Read every value below as a machine-learned estimate of what the stated method would give, not as a calculation or measurement. Some random noise has been added.

Within the ML-estimated hybrid DFT (HSE06) approximation, the Eb (positive if bound) for neutral defects for a nearest-neighbor V(N)–Ta(i) pair in wurtzite AlN takes the value about 3.2 eV.
The ML-estimated hybrid DFT (HSE06) data give the pair binding energy for neutral pair from neutral constituents (energy cost of separating the pair) for S on the N site adjacent to O in an interstitial position in BN (No. 216) as 3.4 eV.
If ML-estimated hybrid DFT (HSE06) is used for Pd on Si's site next to Zr on Si's site in beta-Si3N4 (P63/m), the resulting binding energy (neutral pair from neutral constituents, positive if bound) is 1.1 eV.
For the impurity-modified work of separation for Cr(110) on TiO$_2$(100) (rutile structure) with C at a coverage of 0.42 ML trapped beneath the film (remark: this method failed a lab check: a work of adhesion's change between two substrates), the ML-estimated r2SCAN+rVV10 value is 1.3 J/m^2.
The ML-estimated hybrid DFT (HSE06) value of the binding energy E<sub>b</sub> (positive if bound) for neutral pair from neutral constituents for a cadmium-on-germanium substitution adjacent to the sodium interstitial in α-quartz germania is about 5.27 eV.
The entry for a layer of Al(111) on a substrate of B-terminated TaB$_2$(0001) (aluminium diboride structure) with C at 1.7 atoms per nm² sandwiched between them (remark: this method has passed no lab check, and failed one on pairs that react) records the ML-estimated r2SCAN+rVV10 impurity-modified work of separation as about 2.49 J/m^2.
The ML-estimated hybrid DFT (HSE06) data give the total neutral-cluster binding energy for a cluster of one Sb and three In substituted next to a vacancy in diamond cubic Si (Fd-3m) as about 6.35 eV.
Going by ML-estimated hybrid DFT (HSE06), the binding energy (positive if they attract) (between neutral defects) for N on Ge's site next to interstitial Al in diamond-cubic Ge (Fd-3m) should be about 3.2 eV.
Estimated relaxed separation energy per unit area for In(101) on Si$_2$N$_2$O(010) (sinoite structure) with an amount of C equivalent to 0.56 ML trapped beneath the film (remark: not checked against measurements) (ML-estimated DFT (r2SCAN)): 0.07 J/m^2.
Method: ML-estimated hybrid DFT (HSE06); property: interstitial binding energy (relative to the existing neutral cluster and a distant neutral interstitial, positive if bound); structure: an interstitial Ag atom held at a vacancy with two Sb on neighbouring lattice sites in diamond-cubic Ge (Fd-3m); value: about 2.9 eV.
Result for Bi replacing Si paired with the H interstitial in zinc-blende SiGe (alloy with ordered site occupancy), ML-estimated hybrid DFT (HSE06) level, pair binding energy for neutral defects (energy cost of separating the pair): about 0.3 eV.
The predicted binding energy of the complex for neutral pair from neutral constituents (energy released on pairing) for Al on Mg's site next to Ga on Mg's site in MgO (Fm-3m), using ML-estimated hybrid DFT (HSE06), is 0.78 eV.
Within the ML-estimated hybrid DFT (HSE06) approximation, the E_bind for neutral pair from neutral constituents (energy released on pairing) for the La_Ge-Sn_Ge associate in Ge (germanium) takes the value 0.8 eV.
Using ML-estimated hybrid DFT (HSE06), we find that the complex binding energy (neutral pair from neutral constituents, positive if bound) for Se on O's site next to interstitial Pt in β-Ga2O3 (C2/m) is -0.4 eV.
Going by ML-estimated hybrid DFT (HSE06), the binding energy (positive if they attract) (between neutral defects) for the Si-Cl pair (Si_W–Cl_S) in 2H-WS2 should be about 1.92 eV.
The value we adopt for the ML-estimated DFT (r2SCAN) segregation energy (minimum dopant energy over interface sites minus its energy within the semiconductor) of an interface between Be and Si(110) containing a single S atom replacing Si (remark: an idealized interface) is -2.7 eV.
